Estimates for ideal, clean interfaces

When Pd(001) on B-ended ScB2(11−21) (aluminium diboride structure) is calculated with surrogate r²SCAN+rVV10 (remark: this method has passed no lab check, and failed one on pairs that react), the interfacial work of separation is 4.3 J/m2.
When Pnma PtSi(011) on I-4 ZnAl2Se4(100) is calculated with surrogate r²SCAN+rVV10 (remark: this method failed a lab check: work of separation), the interfacial work of separation is 0.7 J/m2.
We ran surrogate r²SCAN+rVV10 on Pnma PtSi(101) on Fddd TiSi2(001) and found that its interfacial work of separation is 3.2 J/m2.
When I4/mcm Ir3Si(001) covered by Im-3m Nb(100) is calculated with surrogate r²SCAN+rVV10, the interfacial work of separation is 5.6 J/m2.
When P-4m2 CdZnTe2(100) [zincblende (110)] covered by Pm-3m YbHg(110) is calculated with surrogate r²SCAN+rVV10 (remark: this method failed a lab check: work of separation), the interfacial work of separation is 1.2 J/m2.
When RuAl(110) on a LaInO3(100) substrate is calculated with surrogate r²SCAN+rVV10 (remark: this method failed a lab check: a work of adhesion's change between two substrates), the interfacial work of separation is 2.2 J/m2.
When R-3m Ge4As2Te7(0001) covered by Cmcm CaAg(010) is calculated with surrogate r²SCAN+rVV10 (remark: this method failed a lab check: work of separation), the interfacial work of separation is 1.1 J/m2.
When Im-3m Li(110) covered by Im-3m K(100) is calculated with surrogate r²SCAN+rVV10, the interfacial work of separation is 0.4 J/m2.
When Pm-3m TiIr3(100) on P4/mmm PdHg(111) is calculated with surrogate r²SCAN+rVV10, the interfacial work of separation is 3.6 J/m2.
When Cmcm LaRh(001) covered by Pm-3m ZrRu(111) is calculated with surrogate r²SCAN+rVV10, the interfacial work of separation is 3.1 J/m2.
When P4/mmm K2PdCl4(111) covered by P4mm BaTiO3(100) is calculated with surrogate r²SCAN+rVV10, the interfacial work of separation is 0.4 J/m2.
We ran surrogate r²SCAN+rVV10 on I4/mmm Pa(110) covered by Pm-3m MgAu(100) and found that its interfacial work of separation is 3 J/m2.
When R-3m Al4C3(0001) covered by Fm-3m YSe(100) is calculated with surrogate r²SCAN+rVV10 (remark: this method failed a lab check: work of separation), the interfacial work of separation is 0.6 J/m2.
When C2/m MgV2O6(001) covered by Fm-3m Pb(100) is calculated with surrogate r²SCAN+rVV10 (remark: this method failed a lab check: work of separation), the interfacial work of separation is 0.3 J/m2.
When I-42d SiO2(101) covered by P42/mnm MoO2(101) is calculated with surrogate r²SCAN+rVV10 (remark: this method failed a lab check: work of separation), the interfacial work of separation is 2.8 J/m2.
When Pm-3m TiRe(110) on I4/mmm In(101) is calculated with surrogate r²SCAN+rVV10, the interfacial work of separation is 3.1 J/m2.